Estimates, from a fitted model

Table. ML-estimated lattice constant c [Å].
Na₂CdGeS₄ (P3₁21), 9.1
Cr₃CoS₆ (P6₃22), 12.2
TbAl₄Si₂Ni (R3̄m), 32.4
HoCdAs2Ru (P-3m1), 7.0
HoAu₃Si₇ (R3̄c), 15.0
LaOsGe5 (P4/mmm), 7.3
Rb₂Ga₆Ge₃Te₁₄ (P3̄m1), 12.1
MnEr₂H₈ (P4̄n2), 4.98